Surrogate-model predictions

ML-estimated r2SCAN+rVV10 run on Pm-3m Ni3Si (111) covered by P6_3/mmc La (0001) finished: work of interfacial separation = 3.2 J/m²
ML-estimated r2SCAN+rVV10 run on Fm-3m Al (100) covered by Fd-3m LiZn (100) finished: work of interfacial separation = 1.69 J/m²
ML-estimated r2SCAN+rVV10 run on Ibam SiSe2 (010) covered by Im-3m W (110) (remark: this method failed a lab check: work of separation) finished: work of interfacial separation = 2.15 J/m²
ML-estimated r2SCAN+rVV10 run on P6_3/mmc La (0001) covered by Cmcm ZrSi (010) finished: work of interfacial separation = 2.37 J/m²
ML-estimated r2SCAN+rVV10 run on P-3m1 CaMg2Bi2 (0001) covered by P-31m Ta2N (0001) (remark: this method failed a lab check: work of separation) finished: work of interfacial separation = 2 J/m²
ML-estimated r2SCAN+rVV10 run on Pbcn W2C(101) on I4/mcm Ni2B(110) finished: work of interfacial separation = 4.89 J/m²
ML-estimated r2SCAN+rVV10 run on Pm-3m TaIr3 (111) covered by Pm-3m RuAl (100) finished: work of interfacial separation = 5.26 J/m²
ML-estimated r2SCAN+rVV10 run on Pm-3m ScPt3(100) on Fm-3m Ir(110) finished: work of interfacial separation = 4.7 J/m²
ML-estimated r2SCAN+rVV10 run on P4/mmm MnPt (001) covered by Pnnm CrB4 (100) finished: work of interfacial separation = 5.52 J/m²
ML-estimated r2SCAN+rVV10 run on P-3m1 TiS2 (0001) covered by I4_1/amd Mo2N (001) (remark: this method failed a lab check: work of separation) finished: work of interfacial separation = 1.93 J/m²
ML-estimated r2SCAN+rVV10 run on Pmc2_1 ScAlN2 (100) [wurtzite (11-20)] covered by P6_3/mmc Ti3Al (0001) (remark: this method failed a lab check: work of separation) finished: work of interfacial separation = 3.17 J/m²
ML-estimated r2SCAN+rVV10 run on CuZn (110) on top of Y-terminated YB2 (0001) (aluminium diboride structure) (remark: this method has passed no lab check, and failed one on pairs that react) finished: work of separation (WoS) = 2.61 J/m²
ML-estimated r2SCAN+rVV10 run on R-3m RbTmS2 (0001) covered by Im-3m Na (110) (remark: this method failed a lab check: work of separation) finished: work of interfacial separation = 0.21 J/m²
ML-estimated r2SCAN+rVV10 run on P43212 ZnP2(001) on Fm-3m KBr(100) finished: work of interfacial separation = 0.24 J/m²
ML-estimated r2SCAN+rVV10 run on P-31m Ta2N(0001) on P-3m1 HfTe2(0001) finished: work of interfacial separation = 1.57 J/m²
ML-estimated r2SCAN+rVV10 run on Cmcm ScGe2 (010) covered by I-4 Ni3P (100) finished: work of interfacial separation = 3.21 J/m²
ML-estimated r2SCAN+rVV10 run on I-42m V3S (100) covered by Im-3m W (100) finished: work of interfacial separation = 5.3 J/m²
ML-estimated r2SCAN+rVV10 run on Pm-3m LaPb3 (100) covered by Fm-3m YP (100) finished: work of interfacial separation = 1.01 J/m²
ML-estimated r2SCAN+rVV10 run on Pmn2_1 Cu3AsS4 (010) covered by Pbcn Mo2C (101) (remark: this method failed a lab check: work of separation) finished: work of interfacial separation = 3.21 J/m²
ML-estimated r2SCAN+rVV10 run on I41md TaAs(103) on I4/mmm In(110) finished: work of interfacial separation = 1.28 J/m²
ML-estimated r2SCAN+rVV10 run on Pm-3m MgAu(110) on P6/mmm FeSn(10-10) finished: work of interfacial separation = 1.76 J/m²
ML-estimated r2SCAN+rVV10 run on Fddd TiSi2(010) on F-43m CdS(110) (remark: this method failed a lab check: work of separation) finished: work of interfacial separation = 1.16 J/m²
ML-estimated r2SCAN+rVV10 run on F-43m YPtSb (110) covered by R-3m RbErS2 (10-11) finished: work of interfacial separation = 1.02 J/m²
ML-estimated r2SCAN+rVV10 run on P2_1/c As2Se3 (010) covered by Pm-3m LuPd (111) (remark: this method failed a lab check: work of separation) finished: work of interfacial separation = 2.89 J/m²
ML-estimated r2SCAN+rVV10 run on Fe (110) on top of TiO2 (101) (rutile structure) (remark: this method failed a lab check: a work of adhesion's change between two substrates) finished: work of separation (WoS) = 1.97 J/m²
ML-estimated r2SCAN+rVV10 run on P6_3/mmc Pm (0001) covered by I4/mmm TiH2 (101) finished: work of interfacial separation = 1.98 J/m²
ML-estimated r2SCAN+rVV10 run on Fm-3m MgO (100) covered by R-3c AlF3 (01-12) finished: work of interfacial separation = 0.42 J/m²
ML-estimated r2SCAN+rVV10 run on P2_1/c Ba2TiO4 (10-1) covered by Fm-3m HgPo (110) (remark: this method failed a lab check: work of separation) finished: work of interfacial separation = 0.81 J/m²
ML-estimated r2SCAN+rVV10 run on Cmcm InI (010) covered by Pm-3m TbZn (100) (remark: this method failed a lab check: work of separation) finished: work of interfacial separation = 1.82 J/m²
ML-estimated r2SCAN+rVV10 run on F-43m InSb (110) covered by Pnma YScO3 (100) finished: work of interfacial separation = 0.64 J/m²
ML-estimated r2SCAN+rVV10 run on Immm RbO (001) covered by F-43m BP (110) finished: work of interfacial separation = 0.41 J/m²
ML-estimated r2SCAN+rVV10 run on Pnma YAlO3 (100) covered by P6/mmm AlB2 (10-11) (remark: this method failed a lab check: work of separation) finished: work of interfacial separation = 1.37 J/m²